Estimates, from a fitted model

For each compound: ML-estimated fundamental gap [eV]; ML-estimated static dielectric constant ε(0); ML-estimated Young modulus [GPa]
SrIn2O3S, 2.94 13.1 110
Li0.85Cu0.15CSNI0.01, 2.87 5.8 26
ordered Ba1.5Sr0.5CdInP3, 1.17 20.4 75
Ga2Cu2PtS3, 1.70 12.6 100
monoclinic RbEuSiS4 [No. 4], 1.76 9.5 35
Ca0.08Cd0.92BiBrO2, 2.90 20.6 53
barium neodymium osmium oxide Ba2NdOsO6, 1.26 23.4 150
Bi2Br4O13 [P212121], 3.86 16.2 42
potassium cesium chloride K2CsCl3, 8.25 5.3 22
barium silver cadmium sulfide Ba2Ag2Cd2S5, 2.30 14.0 59
neodymium cerium nitride Nd0.9Ce0.1N, 1.24 60 190
Mg0.37Mn0.63SiN2, 3.71 10.8 250
lanthanum scandium gallium oxide LaSc0.5Ga0.5O3, 5.00 25.8 200
calcium strontium oxide Ca0.6Sr0.4O, 6.32 13.3 170
hydrogen telluride, 3.23 5.5 12
Rb2Cd2PdCl7.75Br0.25, 2.45 6.7 23
Cd3As1.12P0.88, 0.19 23.4 60
MnSiN1.4C0.6, 2.80 12.1 240
magnesium tantalum niobium oxide Mg4Ta1.4Nb0.6O9, 4.56 13.3 220
InTe0.12Se1.88Ag, 1.21 11.0 38
ScRb9Te6, 2.30 7.1 17
Si0.1Ti0.9Br3, 1.68 6.0 21
Li0.02CdAg0.98AsS3, 2.13 13.6 39
Cs0.99K0.01PO3, 7.20 6.4 30